Estimates, from a fitted model

Table. ML-estimated characteristic Debye temperature [kelvin].
V2NiH4 is 569
hexagonal Si6In2Zn3O18 [#192] is 550
Ni5Sb is 339
P0.96As0.04 [Cmce] is 300
Pt2.82Rh0.18In2 is 249
HfNbVGaNi is 333
LaMn2As2 is 268
Sr2ErTaN6 is 369